Estimated by a model fitted to DFT

crystal & theory & remark & result \\
\hline
P4/mmm TiAl(001) on Fm-3m Li3Sb(100) & estimated r²SCAN+rVV10 & this method failed a lab check: work of separation & interface separation energy 1.9 J m⁻² \\
NbAs(101)/CuS(0001) & estimated r²SCAN+rVV10 & - & interface separation energy 2.5 J m⁻² \\
R-3 Y6WO12(10-11) on Pnma SrCaSi(001) & estimated r²SCAN+rVV10 & - & interface separation energy 1.5 J m⁻² \\
AuSn(10-11)/GaP(110) & estimated r²SCAN+rVV10 & this method failed a lab check: work of separation & interface separation energy 1 J m⁻² \\
Tm(10-11)/ilmenite-type CaSnO3(10-14) & estimated r²SCAN+rVV10 & this method failed a lab check: work of separation & interface separation energy 3.7 J m⁻² \\
TiSe(10-10)/NbB2(11-20) & estimated r²SCAN+rVV10 & - & interface separation energy 2.3 J m⁻² \\
cubic TaN(100)/Ti3InN(111) & estimated r²SCAN+rVV10 & - & interface separation energy 3.2 J m⁻² \\
Ca(001) on Si-ended Mo3Si(110) (A15 structure) & estimated r²SCAN+rVV10 & this method has passed no lab check, and failed one on pairs that react & work of interfacial separation per unit area 2.2 J m⁻² \\
Fe(110)/Ti-terminated 211 MAX-structured Ti2GaC(0001) & estimated r²SCAN+rVV10 & this method has passed no lab check, and failed one on pairs that react & work of interfacial separation per unit area 4.8 J m⁻² \\
YCu5(10-10)/ThRh3(100) & estimated r²SCAN+rVV10 & - & interface separation energy 4.6 J m⁻² \\
Zn(0001)/PtSn2(110) & estimated r²SCAN+rVV10 & - & interface separation energy 1.2 J m⁻² \\
ThN(110)/V8N(100) & estimated r²SCAN+rVV10 & - & interface separation energy 3.2 J m⁻² \\
AlB2(10-11)/AlSb(100) & estimated r²SCAN+rVV10 & this method failed a lab check: work of separation & interface separation energy 1.4 J m⁻² \\
Ta5B6(111)/Sr2Nb5O9(001) & estimated r²SCAN+rVV10 & - & interface separation energy 1.9 J m⁻² \\
Fm-3m PtIn2(110) on R-3m CsICl2(01-12) & estimated r²SCAN+rVV10 & this method failed a lab check: work of separation & interface separation energy 0.6 J m⁻² \\
LaZn(110)/Hf(10-10) & estimated r²SCAN+rVV10 & - & interface separation energy 2.7 J m⁻² \\